Estimates, from a fitted model

Columns: ML-estimated volume per atom V₀ [Å³]; ML-estimated Youngs modulus [GPa]
CaH<sub>4</sub>Cl<sub>6</sub>O<sub>2</sub> = 18.6 16.5
Sr2EuY2ClO6 = 16.6 130
MnRe<sub>6</sub>H<sub>12</sub>Pb<sub>8</sub>Br<sub>9</sub>O<sub>8</sub> = 18.3 35.0
YSiRh<sub>3</sub> = 15.7 202
Ni6Ir3W3Se14 = 19.1 70
PdCa = 22 59
YHS<sub>2</sub>O<sub>8</sub> = 12.0 65
Rh<sub>2</sub>HgF<sub>8</sub> = 12.8 58
Cu<sub>12</sub>Nb<sub>3</sub>As<sub>7</sub>S<sub>28</sub> = 21 49.5
GaLiTe = 24 44.2
InBa<sub>3</sub>S<sub>4</sub>I = 30 50
Bi<sub>2</sub>V<sub>3</sub>TlO<sub>12</sub> = 13.7 88
In<sub>2</sub>BAs<sub>3</sub>O<sub>12</sub> = 13.0 78
AuAs<sub>3</sub>Pd<sub>2</sub> = 17.7 92
TlC<sub>4</sub>O<sub>3</sub>N<sub>2</sub>H<sub>4</sub>F [C2/c, no. 15] = 11.7 19.5
MgBr<sub>2</sub>S<sub>8</sub> [P2<sub>1</sub>/c, no. 14] = 26 19.0
NaZnP2HIO7 = 13.9 55
LaCsTe<sub>3</sub>O<sub>8</sub> = 18.3 51
Ga<sub>2</sub>Fe<sub>2</sub>La<sub>2</sub>N = 18.5 115
Co3(PbSe)2 = 18.3 80
La<sub>2</sub>Si<sub>2</sub>Sn = 25 95
CdTmCsSe<sub>3</sub> = 31 38.4
SrH<sub>2</sub>Br<sub>2</sub>O<sub>7</sub> = 13.7 43.6
CaHNiP<sub>0.6</sub>As<sub>0.4</sub>O<sub>5</sub> = 10.6 118
Co0.15P0.85 = 15.5 213
Zr<sub>3</sub>P<sub>3</sub>Cu<sub>2</sub>H<sub>3</sub>I<sub>2</sub> = 17.5 83
CdEu<sub>2</sub>O<sub>4</sub> [C2/m, no. 12] = 14.9 126
Ca<sub>4</sub>KN<sub>3</sub> = 20 66
Gd<sub>1.57</sub>Y<sub>0.43</sub>O<sub>3</sub> = 15.5 159
Ir<sub>5</sub>Gd<sub>3</sub>O<sub>12</sub> = 12.4 171
ZrK<sub>2</sub>CaSi<sub>2</sub>O<sub>7</sub>F<sub>2</sub> = 14.3 107
NaRb<sub>3</sub>Se<sub>2</sub>O<sub>8</sub> [C2/c, no. 15] = 17.4 38.2